These calculated values have been blurred a little, so none is exact.

For a F(O)-Si(Ge) pair in rutile GeO₂, the relative energy of the most stable configuration found at 4.41 Å separation (q = +1, closest pair set to zero) at the approximate r2SCAN meta-GGA level of theory is 0.27 eV.
Turning to monolayer CF stacked on monolayer MgBr₂ (remark: this method failed a lab check: barrier for holes), the approximate r2SCAN+rVV10 with HSE06 band edges valence band offset (MgBr₂ relative to CF) amounts to 0.74 eV.
When Se in place of As at the interface of Al0.5Ga0.5As on GaAs(001) (1.56×10¹⁴ per cm²) is treated with approximate HSE06 hybrid DFT, the energy change on moving the impurity from the main interface site to the As site in the bulk of GaAs is 0.1 eV.
The approximate r2SCAN+rVV10 with HSE06 band edges conduction band offset (CdS relative to CsN₃) for the cubic CdS(100)/tetragonal CsN₃(112) heterojunction is about -2.8 eV.
For interstitial O at the Ge/Si₀.₂₅Ge₀.₇₅(001) interface (1.59×10¹⁴ per cm²) (remark: the alloy is an ordered stand-in), the energy difference, bulk interstitial in Si₀.₂₅Ge₀.₇₅ minus principal interface site expected from approximate HSE06 hybrid DFT is about 0.00 eV.
With exchange and correlation described by approximate HSE06 hybrid DFT, the complex binding energy for neutral pair from neutral constituents (> 0 is attractive) for an Al(Si)-N(O) pair in Si₂N₂O (Cmc2₁) is about 0.11 eV.
Method: approximate r2SCAN+rVV10 with HSE06 band edges; property: conduction band offset (CaZrO₃ relative to PbTiO₃); structure: the orthorhombic CaZrO₃(010)/cubic PbTiO₃(100) heterojunction; value: about 1.8 eV.
